Surrogate-model predictions

Q: What does ML-estimated r2SCAN+rVV10 give for a monoclinic ScNbO4(110)/HfO2(010) [Pbca] junction?
A: The work of separation is 1.86 J/m².

Task: estimate the ML-estimated r2SCAN+rVV10 result for Pm-3n V3Sb(111) on Fm-3m CaF2(111) (remark: this method failed a lab check: work of separation).
Answer: work of separation 1.52 J/m²

Task: estimate the ML-estimated r2SCAN+rVV10 result for Pm-3m PrMg(100) on P63/mmc Tm(10-10).
Answer: work of separation 1.94 J/m²

Task: estimate the ML-estimated r2SCAN+rVV10 result for a face-centered cubic Pt(111)/monoclinic Ir4Si5(100) junction.
Answer: work of separation 3.53 J/m²

Task: estimate the ML-estimated r2SCAN+rVV10 result for a cubic LaRu2(111)/cubic YP(100) junction.
Answer: work of separation 1.58 J/m²

Task: estimate the ML-estimated r2SCAN+rVV10 result for P63mc MoN(10-10) on R-3m LiPb(10-11).
Answer: work of separation 1.73 J/m²

Q: What does ML-estimated r2SCAN+rVV10 give for I41/amd YSi2(001) on R-3m TlBiS2(01-12) (remark: this method failed a lab check: work of separation)?
A: The work of separation is 0.82 J/m².

Task: estimate the ML-estimated r2SCAN+rVV10 result for an inverse perovskite Ti3AlN(100)/hexagonal Ru(0001) junction.
Answer: work of separation 4.5 J/m²

Task: estimate the ML-estimated r2SCAN+rVV10 result for a body-centered cubic K(100)/hexagonal Ta2GaC(0001) junction.
Answer: work of separation 0.96 J/m²

Task: estimate the ML-estimated r2SCAN+rVV10 result for a face-centered cubic Rh(110)/fcc Cu(111) junction.
Answer: work of separation 3.8 J/m²

Q: What does ML-estimated r2SCAN+rVV10 give for an orthorhombic inverse perovskite Sr3SiO(010)/monoclinic TaON(100) junction?
A: The work of separation is 1.99 J/m².

Task: estimate the ML-estimated r2SCAN+rVV10 result for a hexagonal MoP(0001)/full-Heusler Co2FeAl(100) junction.
Answer: work of separation 5.16 J/m²

Task: estimate the ML-estimated r2SCAN+rVV10 result for P4/nmm ZrSiS(001) on Im-3m W(110).
Answer: work of separation 2.18 J/m²

Task: estimate the ML-estimated r2SCAN+rVV10 result for a cubic Rb2TeCl6(110)/cubic ThO2(111) junction.
Answer: work of separation 0.3 J/m²

Task: estimate the ML-estimated r2SCAN+rVV10 result for a cubic Lu2Ti2O7(110)/cubic PbTiO3(110) junction.
Answer: work of separation 1.24 J/m²

Task: estimate the ML-estimated r2SCAN+rVV10 result for Sc2O3(110) with a RuAl(110) overlayer (remark: this method failed a lab check: a work of adhesion's change between two substrates).
Answer: work of separation 1.36 J/m²